Machine-learning estimates for possibly hypothetical materials:

[ML-r2SCAN+rVV10 with HSE06 band edges] In4Se3(010)/MoSe2(0001) interface: valence band step from the substrate to the film = 0.59 eV
[ML-r2SCAN with HSE06 band edges] Gd on 4H-SiC(0001) (remark: this method failed a lab check; 4f levels left out): n-type Schottky barrier height = 1.09 eV
[ML-r2SCAN+rVV10] Mg(10-10)/single-layer WSSe (Se side down): work of separation without relaxation = 0.43 J m⁻²
[ML-r2SCAN meta-GGA] monoclinic Zr3SmC4 (C2/m) (remark: 4f levels left out): estimated energy band gap = 0.00 eV